Compound  Symmetry  Case  Theory  Remark  Ionization energy [eV]
KSrAs  P4/nmm  (001) surface  ML-r2SCAN  -  2.42
Ni2Nb3F9  C2/m  (100) surface  ML-r2SCAN  -  4.64
In2GeBr2  R-3m  (10-11) surface  ML-r2SCAN+rVV10  -  5.34
ruthenium diselenide  Pa-3  (100) surface  ML-r2SCAN  -  5.14
Zn3AsP  P4_2/nmc  (101) surface  ML-r2SCAN  -  4.54
ZnScGaTiO6  P-1  (10-1) surface  ML-r2SCAN  -  6.75
CuAl2O2(PO4)  C2/m  (021) surface  ML-r2SCAN  -  5.57
Sr2Mg3O9  Cc  (010) surface  ML-r2SCAN  -  4.35
Mg2ZnO3  C2/c  (10-1) surface  ML-r2SCAN  -  5.17
MgGa2N2  R-3m  (10-14) surface  ML-r2SCAN  -  3.89
Sb2SeF8  C2/c  (001) surface  ML-r2SCAN+rVV10  -  8.58
rubidium silicate  P2_1/c  (001) surface  ML-r2SCAN  -  3.91
Bi2O2BrCl  P4/nmm  (102) surface  ML-r2SCAN+rVV10  -  6.63
Sn3MoO6  C2/c  (010) surface  ML-r2SCAN  -  5.40
thulium gallium garnet (Tm3Ga5O12)  -  (110) surface  ML-r2SCAN  4f levels left out  6.12
BiLaSe3  P2_1/m  (001) surface  ML-r2SCAN+D4  -  5.66